Surrogate-model predictions

[ML-estimated HSE06] silicon, complex formed by carbon at an interstitial site and potassium at an interstitial site: pair binding energy (positive = bound) for C_i′ + K_i• → (C_i–K_i)× = 1.1 eV
[ML-predicted HSE06] aluminum nitride, complex formed by beryllium substituting for aluminum and a native nitrogen interstitial: pair binding energy (positive = bound) for neutral defects = 2.89 eV
[ML-estimated HSE06] 4H-silicon carbide, complex formed by sulfur substituting for silicon and nitrogen at an interstitial site: pair binding energy (positive = bound) for S_Si• + N_i′ → (S_Si–N_i)× = 1.85 eV
[surrogate HSE06] hafnia (Pca21, no. 29), complex formed by niobium substituting for hafnium and a hafnium vacancy defect: pair binding energy (positive = bound) for Nb_Hf′ + v_Hf′′′′ → (Nb_Hf–v_Hf)′′′′′ = -0.47 eV
[estimated HSE06] diamond-cubic Ge (Fd-3m), vacancy of Ge next to interstitial Cr: pair binding energy (positive = bound) for neutral defects = 2.91 eV
[ML-estimated HSE06] monoclinic zirconium dioxide (P21/c, no. 14), complex formed by silver substituting for zirconium and tantalum substituting for zirconium: pair binding energy (positive = bound) for Ag_Zr′′′ + Ta_Zr• → (Ag_Zr–Ta_Zr)′′ = 0.75 eV
[ML-HSE06] wurtzite beryllia, complex formed by nitrogen substituting for oxygen and hydrogen at an interstitial site: pair binding energy (positive = bound) for neutral defects = 6.54 eV
[ML-HSE06] 2H-molybdenum disulphide, complex formed by magnesium substituting for molybdenum and tin substituting for molybdenum: pair binding energy (positive = bound) for Mg_Mo′ + Sn_Mo′ → (Mg_Mo–Sn_Mo)′′ = 0.51 eV
[ML-HSE06] Si2N2O (Cmc21), O on N's site next to interstitial Na: pair binding energy (positive = bound) for neutral defects = 3.32 eV
[estimated HSE06] gallium(III) nitride, complex formed by calcium substituting for gallium and germanium substituting for gallium: pair binding energy (positive = bound) for Fermi energy at the valence band edge = 0.23 eV
[surrogate HSE06] zinc-blende SiGe (F-43m), Sn on Si's site next to interstitial Na, an ordered alloy: pair binding energy (positive = bound) for Sn_Si× + Na_i• → (Sn_Si–Na_i)• = 0.1 eV
[ML-HSE06] hexagonal lanthana (P-3m1, no. 164), complex formed by lithium at an interstitial site and sodium at an interstitial site: pair binding energy (positive = bound) for Fermi energy at the conduction band edge = 0.06 eV
[ML-predicted HSE06] gallium(III) phosphide, complex formed by selenium substituting for phosphorus and tungsten substituting for gallium: pair binding energy (positive = bound) for neutral defects = 1.18 eV
[ML-HSE06] IGZO (P2/m, no. 10), complex formed by silicon substituting for zinc and beryllium at an interstitial site, chemically ordered alloy: pair binding energy (positive = bound) for neutral defects = -0.75 eV
[ML-HSE06] diamond (carbon), complex formed by a native carbon interstitial and lithium at an interstitial site: pair binding energy (positive = bound) for C_i× + Li_i• → (C_i–Li_i)• = 2.14 eV
[ML-HSE06] rutile (titania), complex formed by arsenic substituting for oxygen and a titanium vacancy defect: pair binding energy (positive = bound) for As_O••• + v_Ti′′′′ → (As_O–v_Ti)′ = 2.54 eV
[estimated HSE06] ZrSiO4 (I41/amd), Sn on Si's site next to interstitial Si: pair binding energy (positive = bound) for Fermi energy at the valence band edge = 0.33 eV
[ML-estimated HSE06] β-silicon nitride (P63/m, no. 176), complex formed by magnesium substituting for silicon and iron at an interstitial site: pair binding energy (positive = bound) for Mg_Si′′ + Fe_i× → (Mg_Si–Fe_i)′′ = 0.45 eV
[surrogate HSE06] theta-aluminum oxide (C2/m, no. 12), complex formed by iron substituting for aluminum and germanium substituting for aluminum: pair binding energy (positive = bound) for Fe_Al• + Ge_Al• → (Fe_Al–Ge_Al)•• = -0.53 eV
[ML-estimated HSE06] alpha-quartz SiO2 (P3221), Lu on Si's site next to interstitial Na: pair binding energy (positive = bound) for Fermi energy at the valence band edge = -0.05 eV
[estimated HSE06] cadmium telluride, complex formed by arsenic substituting for tellurium and phosphorus substituting for tellurium: pair binding energy (positive = bound) for As_Te′ + P_Te′ → (As_Te–P_Te)′′ = -0.16 eV
[ML-predicted HSE06] BN (F-43m), C on B's site next to Fe on B's site: pair binding energy (positive = bound) for C_B• + Fe_B′ → (C_B–Fe_B)× = 1.31 eV
[ML-HSE06] bixbyite indium(III) oxide, complex formed by yttrium substituting for indium and nitrogen at an interstitial site: pair binding energy (positive = bound) for Fermi energy at mid-gap = 0.22 eV
[ML-predicted HSE06] zinc-blende ZnS (F-43m), Sb on Zn's site next to interstitial Li: pair binding energy (positive = bound) for Sb_Zn× + Li_i• → (Sb_Zn–Li_i)• = 0.31 eV
[ML-HSE06] beta-gallium(III) oxide (C2/m, no. 12), complex formed by magnesium substituting for gallium and selenium substituting for oxygen: pair binding energy (positive = bound) for Mg_Ga′ + Se_O× → (Mg_Ga–Se_O)′ = -0.08 eV
[surrogate HSE06] ordered Hf0.5Zr0.5O2 (Pc, no. 7), complex formed by boron substituting for zirconium and beryllium at an interstitial site, chemically ordered alloy: pair binding energy (positive = bound) for B_Zr× + Be_i•• → (B_Zr–Be_i)•• = 1.4 eV
[ML-HSE06] romarchite (stannous oxide), complex formed by lithium substituting for tin and sulfur substituting for oxygen: pair binding energy (positive = bound) for Fermi energy at the conduction band edge = 0.19 eV
[ML-estimated HSE06] alpha-quartz GeO2 (P3121), interstitial Co next to interstitial Fe: pair binding energy (positive = bound) for Fermi level at the host's own trapped hole's level = -1.98 eV
[ML-estimated HSE06] c-boron arsenide, complex formed by hafnium substituting for boron and chromium at an interstitial site: pair binding energy (positive = bound) for Hf_B• + Cr_i× → (Hf_B–Cr_i)• = 0.45 eV
[estimated HSE06] magnesia, complex formed by boron substituting for magnesium and manganese at an interstitial site: pair binding energy (positive = bound) for neutral defects = 2.64 eV
[ML-predicted HSE06] zinc(II) oxide, complex formed by titanium substituting for zinc and a native zinc interstitial: pair binding energy (positive = bound) for neutral defects = -0.06 eV
[surrogate HSE06] rutile stannic oxide (P42/mnm, no. 136), complex formed by carbon substituting for tin and a tin vacancy defect: pair binding energy (positive = bound) for C_Sn× + v_Sn′ → (C_Sn–v_Sn)′ = 1.49 eV